crystal; symmetry; method; reflectance (450 nm) [%]
Sr2Zn8NiSn4Ge2; P-1; ML-r2SCAN; 61.2
Y2AuIn; Fm-3m; ML-r2SCAN; 48.6
LaSi2Ge2; P4/nmm; ML-r2SCAN; 59.9
LaPtIn; P-62m; ML-r2SCAN; 44.9
Sr6Ga8B4Pt6Rh7; Pmm2; ML-r2SCAN; 48.2
LaNb2CrSi3; C222; ML-r2SCAN; 49.3
Ir2Pd4Ge; P4/mmm; ML-r2SCAN; 61.5
La2Co5B4; C2/m; ML-r2SCAN; 47.6
ZnCa6S5; C2/m; ML-r2SCAN; 11.3
MgCr4Ga4Pd3; P4/nmm; ML-r2SCAN; 51.6
ZrNiP; P63/mmc; ML-r2SCAN; 42.0
Ca2SnInO; P2_1/m; ML-r2SCAN+rVV10; 46.0
La3Ni4Ga7; C2/m; ML-r2SCAN; 52.9
Ta4V5Cr3; P-6m2; ML-r2SCAN; 60.8
Nb2VIn2; P4/mbm; ML-r2SCAN; 51.3
Ga7AuP2; I4/mmm; ML-r2SCAN; 63.7
Mn4CoPdSi2; P-4m2; ML-r2SCAN; 48.8
Ca2Ga4Ge3Bi; P-4m2; ML-r2SCAN; 61.7
Ca4MgB3Te6; Im-3m; ML-r2SCAN; 27.6
Ba2RhPdSn4; Amm2; ML-r2SCAN; 41.5
Ni3CoTe8; P-3m1; ML-r2SCAN; 57.0
U5Cr15Fe24Sn4S8; P-3m1; ML-r2SCAN; 50.0
ZrZn3NiPdPt10; P4/mmm; ML-r2SCAN; 60.3
ordered CaMg0.75Zn2.25Ge2; Pnma; ML-r2SCAN; 59.8
ScPt2Cs; I-4m2; ML-r2SCAN; 41.2
Sr2GaSn; Amm2; ML-r2SCAN; 44.6
Al3Zn6Ga2; C2/m; ML-r2SCAN; 84.0
TaCoIrZn; F-43m; ML-r2SCAN; 51.0
Ca3V2Ni18Ag24; I4/mmm; ML-r2SCAN; 57.5
Sc2GeIr5Sn2; Aem2; ML-r2SCAN; 46.0
Ac4BiSc3Se8; R-3m; ML-r2SCAN; 19.6
Sr3Ir4Ge4; Immm; ML-r2SCAN; 49.6